{"formula": "RaPtBi", "sg": "P-6m2", "xc": "ML-r2SCAN", "negative ratio of transverse to axial strain": 0.348}
{"formula": "ZrPb(PO4)2", "sg": "C2/m", "xc": "ML-r2SCAN", "negative ratio of transverse to axial strain": 0.252}
{"formula": "Ca3La6Sc3Ti2Te15", "sg": "P2/m", "xc": "ML-r2SCAN+rVV10", "negative ratio of transverse to axial strain": 0.263}
{"formula": "Ti2CoAl", "sg": "I4/mmm", "xc": "ML-r2SCAN", "negative ratio of transverse to axial strain": 0.262}
{"formula": "SrCuSbOI2", "sg": "P21/m", "xc": "ML-r2SCAN", "negative ratio of transverse to axial strain": 0.295}
{"formula": "CuCl2F8", "sg": "P2_1/c", "xc": "ML-r2SCAN", "negative ratio of transverse to axial strain": 0.287}
{"formula": "ordered TiGa0.5Al0.5", "sg": "P6_3/mmc", "xc": "ML-r2SCAN", "negative ratio of transverse to axial strain": 0.235}
{"formula": "LiCo2O4", "sg": "Pmmn", "xc": "ML-r2SCAN+U", "negative ratio of transverse to axial strain": 0.271}
{"formula": "YTaNi5Rh2O12", "sg": "I4mm", "xc": "ML-r2SCAN+U", "negative ratio of transverse to axial strain": 0.331}
{"formula": "Mg2Co", "sg": "I4/mcm", "xc": "ML-r2SCAN", "negative ratio of transverse to axial strain": 0.268}
{"formula": "Ba4MgMn3Ag6F22", "sg": "C2/m", "xc": "ML-r2SCAN", "negative ratio of transverse to axial strain": 0.362}
{"formula": "CaLaAl8C2", "sg": "P6/mmm", "xc": "ML-r2SCAN", "negative ratio of transverse to axial strain": 0.225}
{"formula": "ordered Sr0.5Ca0.5Sb2", "sg": "Pm", "xc": "ML-r2SCAN+rVV10", "negative ratio of transverse to axial strain": 0.266}
{"formula": "DyZn4", "sg": "Cmcm", "xc": "ML-r2SCAN", "negative ratio of transverse to axial strain": 0.311}
{"formula": "Y3Al2RhO9", "sg": "P-3m1", "xc": "ML-r2SCAN", "negative ratio of transverse to axial strain": 0.285}
{"formula": "Y4Ca3Rh2", "sg": "P2/m", "xc": "ML-r2SCAN", "negative ratio of transverse to axial strain": 0.296}